Estimated by a model fitted to DFT

ML-estimated r2SCAN+rVV10 run on film of tetragonal CuInS2(110) on cubic ZrOS(110) finished: interfacial work of separation = 1.17 J/m^2
ML-estimated r2SCAN+rVV10 run on film of hexagonal C(0001) on hexagonal NiSb(10-10) finished: interfacial work of separation = 0.33 J/m^2